AuIn$_{2}$PS$_{2}$ (I$\bar{4}$m2, no. 119), antisite P on the S sublattice (PS) by ML-DD-RSH-CAM (remark: further charges may be stable) => trap level E$_{t}$ − E$_{v}$ (0/1-) 0.76 eV
TiPt2 (Immm), (010) surface by ML-DFT-r2SCAN => work function Φ 4.88 eV
orthorhombic CaNb$_{2}$O$_{4}$(100) with a tetragonal CrO$_{2}$(110) overlayer, lattice match 2 by ML-r2SCAN+rVV10 (remark: this method failed a lab check) => ideal work of separation (W$_{sep}$) 2.42 J/m2
trirutile MgTa$_{2}$O$_{6}$(100)/tetragonal HgI$_{2}$(001) stack by ML-r2SCAN+rVV10 with HSE06 band edges => valence band offset E$_{v}$(MgTa$_{2}$O$_{6}$) − E$_{v}$(HgI$_{2}$) -2.51 eV
TiMo2C3 (P-3m1), (01-11) surface by ML-DFT-r2SCAN => work function Φ 3.96 eV
CsRb2Ag3Sb2 (R-3m), Cs vacancy by ML-r2SCAN with HSE06 band edges (remark: further charges may be stable) => trap level E$_{t}$ − E$_{v}$ (0/1-) 0.10 eV
Sr4Mg3Ga20Cu (Cmcm) by ML-DFT-r2SCAN => electrical resistivity at 300 K 37.9 μΩ cm
In$_{0.125}$Ga$_{0.875}$As$_{0.5625}$P$_{0.4375}$/GaAs heterojunction, coherently strained to (001)-oriented InP by ML-HSE06+SOC (remark: this method failed a lab check) => conduction band offset E$_{c}$(GaAs) − E$_{c}$(In$_{0.125}$Ga$_{0.875}$As$_{0.5625}$P$_{0.4375}$) -0.12 eV
BeCeC2 (R-3m), (10-17) surface by ML-DFT-r2SCAN => work function Φ 2.67 eV
Ru$_{3}$Sn$_{12}$Sr$_{10}$Zn (P4, no. 75) by ML-DFT-r2SCAN => electrical resistivity at 300 K 133 μΩ cm
amorphous Ga75Pd16Si9 oxide by ML-r2SCAN+rVV10 (remark: a learned potential made the glass) => E 102 GPa
Ge$_{6}$Y$_{5}$ (Cmmm, no. 65) by ML-DFT-r2SCAN => electrical resistivity at 300 K 53 μΩ cm